crystal, method, remark, φBn [eV]
"TiC(100) contact on AgI(110), lattice match 2", ML-r2SCAN+rVV10 with HSE06 band edges, this method failed a lab check, 1.54
LuS(100) contact on BaPdS2(010), ML-r2SCAN+rVV10 with HSE06 band edges, this method failed a lab check, 0.10
Ni3S2(01-12) contact on SiGe(110), ML-r2SCAN+rVV10 with HSE06 band edges, this method failed a lab check, 0.81
Ta2GaC(0001) contact on Sr2NI(10-14), ML-r2SCAN+rVV10 with HSE06 band edges, this method failed a lab check, 0.69
NbB(010) contact on tetragonal BaTiO3(100), ML-r2SCAN+rVV10 with HSE06 band edges, this method failed a lab check, 0.24
"Pb(100) contact on Sb2Se3(100), lattice match 3", ML-r2SCAN+rVV10 with HSE06 band edges, this method failed a lab check, 0.13
"cubic TaN(100) contact on BeSe(110), lattice match 2", ML-r2SCAN+rVV10 with HSE06 band edges, this method failed a lab check, 1.34
Nb(110) contact on SrMg2As2(10-11), ML-r2SCAN+rVV10 with HSE06 band edges, this method failed a lab check, 0.29